Estimates for ideal, clean interfaces

ML-predicted r2SCAN+rVV10 run on fluorite-type NiSi2 (111)/A15 Cr3Si (110) finished: work per unit area to separate the interface into two free surfaces = 4.7 J/m²
ML-predicted r2SCAN+rVV10 run on monoclinic NbTe2 (20-1)/hexagonal NdGa2 (0001) finished: work per unit area to separate the interface into two free surfaces = 1.7 J/m²
ML-predicted r2SCAN+rVV10 run on tetragonal CuAu (101)/α-Ga (111) finished: work per unit area to separate the interface into two free surfaces = 2.1 J/m²
ML-predicted r2SCAN+rVV10 run on cubic TiC (100)/trigonal MgI2 (0001) (remark: this method failed a lab check: work of separation) finished: work per unit area to separate the interface into two free surfaces = 0.2 J/m²